Task: estimate the ML-r²SCAN+rVV10 result for a-Ge₀.₂₇Te₀.₃Se₀.₄₃ (remark: a learned potential made the glass).
Answer: energy of formation -0.09 eV/atom

Task: estimate the ML-r²SCAN+rVV10 result for a-Si–B–N (83 at.% Si, 10 at.% B and 7 at.% N, ρ = 2.498 g/cm³) (remark: a learned potential made the glass).
Answer: energy of formation 0.17 eV/atom

Task: estimate the ML-r²SCAN+rVV10 result for a-B₀.₅₃Ga₀.₃₁Si₀.₀₈Hf₀.₀₈O₁.₅₈ (remark: a learned potential made the glass).
Answer: energy of formation -2.48 eV/atom

Task: estimate the ML-r²SCAN+rVV10 result for a-Si₀.₁₅Sb₀.₁₈S₀.₆₇ (remark: a learned potential made the glass).
Answer: energy of formation -0.37 eV/atom

Task: estimate the ML-r²SCAN+rVV10 result for amorphous C47H28N25 at 2.489 g/cm³ (remark: a learned potential made the glass).
Answer: energy of formation -0.05 eV/atom

Task: estimate the ML-r²SCAN+rVV10 result for amorphous S84Zr16 oxide (remark: a learned potential made the glass).
Answer: energy of formation -2.02 eV/atom

Q: What does ML-r²SCAN+rVV10 give for a-Zn₀.₇₅Ga₀.₂₁Sn₀.₀₄O₁.₁₄₅ (remark: a learned potential made the glass)?
A: The energy of formation is -1.66 eV/atom.

Task: estimate the ML-r²SCAN+rVV10 result for amorphous Mg43Sb11Te39Se7 (remark: a learned potential made the glass).
Answer: energy of formation -0.74 eV/atom